orthorhombic SnNaRbF6 (#60), Rb_F
functional: ML-DFT-HSE06
remark: further charges may be stable
(0/-) thermodynamic transition level above the valence band edge: 7.02 eV